Crystal; Symmetry; Case; Theory; Tunnelling percent of conductivity
CaY₂Al₂Sn₃O₁₂; Cc, no. 9; absolute temperature 300 K; ML-r2SCAN meta-GGA; 19
K3TaO4; C2/c; at 300 K; ML-r2SCAN meta-GGA; 34
Cu₂Th₃S₇; P2₁/c, no. 14; absolute temperature 300 K; ML-r2SCAN meta-GGA; 21
SmGdSn₂O₇; Pnma, no. 62; absolute temperature 300 K; ML-r2SCAN meta-GGA; 18
Hf₃FeAg₆F₂₁; Cc, no. 9; absolute temperature 300 K; ML-r2SCAN meta-GGA; 57
Mn₃Al₂CuGe₆S₁₂; P4/mmm, no. 123; absolute temperature 300 K; ML-r²SCAN+rVV10; 11
Li₂Ca₃Si₃O₁₀; C2/c, no. 15; absolute temperature 300 K; ML-r2SCAN meta-GGA; 22
SrMn(SeO₃)F₂; P6₃/m, no. 176; absolute temperature 300 K; ML-r²SCAN+U; 39